Estimates, from a fitted model

Table. ML-estimated bulk modulus B [GPa].
W3NiO10, 137
Ag3Mn2O4 (No. 194), 113
MnSb2 (manganese diantimonide), 49.2
Ti6AlSiRu4, 191
Al2Si0.935O4.408Br1.9H0.1, 51
CdCrSe3, 62
Sn3Nb4Hf3O19, 127
WCa2NaN4 (No. 11), 79
HoTaRuO6, 173
Sb2Se2O11, 40.4
Sn3Pt2N, 129
TlTbBr4, 17.9
RuBrO, 36.4
Pr3Ge2Br3O7, 76
MnK3Cl5, 19.8
Ta1.8Si0.2O5, 198